{"compound": "wurtzite-stannite Cu2MnSiS4", "method": "ML-hybrid DFT (HSE06)", "estimated energy gap [eV]": 2.87}
{"compound": "MgBr2", "space_group": "P41212", "method": "ML-hybrid DFT (HSE06)", "estimated energy gap [eV]": 5.35}
{"compound": "K3MnN3", "space_group": "P42212", "method": "ML-DD-RSH-CAM with spin-orbit coupling", "estimated energy gap [eV]": 2.65}
{"compound": "monoclinic BaPbHfTiS6", "space_group": "P21/m", "method": "ML-DD-RSH-CAM with spin-orbit coupling", "estimated energy gap [eV]": 1.46}
{"compound": "tetragonal Mg3Zr4Pa2TaTe4", "space_group": "P4mm", "method": "ML-hybrid DFT (HSE06)", "estimated energy gap [eV]": 0.00}
{"compound": "NaY3Se4", "space_group": "R-3m", "method": "ML-hybrid DFT (HSE06)", "estimated energy gap [eV]": 0.00}
{"compound": "orthorhombic K3Sr(BO3)2", "space_group": "P212121", "method": "ML-hybrid DFT (HSE06)", "estimated energy gap [eV]": 0.05}
{"compound": "cubic antiperovskite Mg3SbN", "method": "ML-hybrid DFT (HSE06)", "estimated energy gap [eV]": 1.47}
{"compound": "BaAs2", "space_group": "I4122", "method": "ML-hybrid DFT (HSE06)", "estimated energy gap [eV]": 0.92}
{"compound": "Ca6Pd2Sn", "space_group": "Immm", "method": "ML-hybrid DFT (HSE06)", "estimated energy gap [eV]": 0.00}
{"compound": "orthorhombic CuPtSbSe3", "space_group": "P212121", "method": "ML-hybrid DFT (HSE06)", "estimated energy gap [eV]": 0.97}
{"compound": "monoclinic Ba4GeBr4", "space_group": "C2/m", "method": "ML-hybrid DFT (HSE06)", "estimated energy gap [eV]": 0.77}